# Approximate values from a learned model (not first-principles results)

formula; space group; theory; elastic constant (C33) [GPa]
NiZn3(PO4)6; P-1, No. 2; ML-r²SCAN+U; 87